{"compound": "Y₅Mo₄O₁₆", "space_group": "P1", "method": "ML-r²SCAN+U", "longitudinal sound speed [km/s]": 6.91}
{"compound": "BaLa₅Ga₃", "space_group": "P-1", "method": "ML-r2SCAN meta-GGA", "longitudinal sound speed [km/s]": 2.98}
{"compound": "BaPt₂Ge₂", "space_group": "Cmcm", "method": "ML-r2SCAN meta-GGA", "longitudinal sound speed [km/s]": 3.34}
{"compound": "CaNiTe", "space_group": "P6₃mc", "method": "ML-r2SCAN meta-GGA", "longitudinal sound speed [km/s]": 4.38}